Properties predicted by machine learning for known or invented materials.

formula	method	remark	electron barrier from the first layer into the second [eV]
LaYO₃/Ba₀.₅Sr₀.₅Zr₀.₇₅Sn₀.₂₅O₃, pseudomorphic on SrSnO₃(001)	an ML model of a dielectric-dependent hybrid+SOC	this method failed a lab check	-1.40
SrₓCa₁₋ₓSnO₃ (x = 0.5)/SrSnₓTi₁₋ₓO₃ (x = 0.5), pseudomorphic on Ba₀.₅Sr₀.₅HfO₃(001)	an ML model of a dielectric-dependent hybrid+SOC	this method failed a lab check	1.07
SrZrO3/BiLuO3 on PbZr0.5Ti0.5O3(001)	an ML model of a dielectric-dependent hybrid+SOC	this method failed a lab check	-0.85
β-Al0.25Ga1.75O3/β-Ga2O3 on β-Al1.25In0.25Ga0.5O3(−201)	an ML model of a dielectric-dependent hybrid+SOC	this method failed a lab check	-0.17
SrSn0.5Ti0.5O3/CaZrO3 on BaTi0.5Ge0.5O3(001)	an ML model of a dielectric-dependent hybrid+SOC	this method failed a lab check	0.83
BaₓSr₁₋ₓZrO₃ (x = 0.5)/PbTiO₃, pseudomorphic on Sr₀.₅Ca₀.₅Hf₀.₂₅Sn₀.₇₅O₃(001)	an ML model of a dielectric-dependent hybrid+SOC	this method failed a lab check	-1.63
KTaO₃/KTaₓSb₁₋ₓO₃ (x = 0.5), pseudomorphic on Ba₀.₅Sr₀.₅TiO₃(001)	an ML model of a dielectric-dependent hybrid+SOC	this method failed a lab check	1.06
BaSn0.25Ti0.75O3/LaAl0.25Sc0.75O3 on KTaO3(001)	an ML model of a dielectric-dependent hybrid+SOC	this method failed a lab check	2.86
NaₓAg₁₋ₓNbO₃ (x = 0.5)/SrSnO₃, pseudomorphic on KTaO₃(001)	an ML model of a dielectric-dependent hybrid+SOC	this method failed a lab check	0.70
β-(AlₓGa₁₋ₓ)₂O₃ (x = 0.375)/β-(AlₓGa₁₋ₓ)₂O₃ (x = 0.625), pseudomorphic on β-Ga₂O₃(001)	an ML model of a dielectric-dependent hybrid+SOC	this method failed a lab check	0.46
β-Al₀.₅In₀.₂₅Ga₁.₂₅O₃/β-Al₁.₂₅In₀.₂₅Ga₀.₅O₃, pseudomorphic on β-Al₀.₂₅In₀.₂₅Ga₁.₅O₃(010)	an ML model of a dielectric-dependent hybrid+SOC	this method failed a lab check	0.51
β-(AlₓGa₁₋ₓ)₂O₃ (x = 0.75)/β-Ga₂O₃, pseudomorphic on β-Ga₂O₃(010)	an ML model of a dielectric-dependent hybrid+SOC	this method failed a lab check	-1.45
AgNbO₃/KTaO₃, pseudomorphic on SrTiO₃(001)	an ML model of a dielectric-dependent hybrid+SOC	this method failed a lab check	0.61
BaₓPb₁₋ₓTiO₃ (x = 0.5)/KNbO₃, pseudomorphic on SrHfO₃(001)	an ML model of a dielectric-dependent hybrid+SOC	this method failed a lab check	-0.31
β-(AlₓGa₁₋ₓ)₂O₃ (x = 0.625)/β-AlₓIn₁₋ₓGaO₃ (x = 0.5), pseudomorphic on β-Ga₂O₃(010)	an ML model of a dielectric-dependent hybrid+SOC	this method failed a lab check	-1.40
CaHfO₃/BiYO₃, pseudomorphic on Ca₀.₅Pb₀.₅TiO₃(001)	an ML model of a dielectric-dependent hybrid+SOC	this method failed a lab check	-1.61